Estimated by a model fitted to DFT

compound, space group, system, theory, result
gallium antimonide, -, "migration of the manganese interstitial, q = +2", ML-predicted HSE06, migration barrier 0.64 eV
WC-type tantalum mononitride, "P-6m2, #187", tantalum-vacancy-assisted migration of tantalum-site barium, ML-r2SCAN, migration barrier 4.24 eV
silicon, -, pair made of an iron interstitial defect and substitutional zinc (Fe_i–Zn_Si), estimated HSE06, "Eb ((Zn_Si-Fe_i)^{•} from Zn_Si^{×} + Fe_i^{•}, positive if bound) 1.14 eV"
IGZO, "P2/m, #10", "pair made of a fluorine interstitial defect and a scandium-for-gallium substitution (F_i–Sc_Ga), an ordered alloy", ML-predicted HSE06, "Eb (Fermi level at the valence band maximum, positive if bound) 0.41 eV"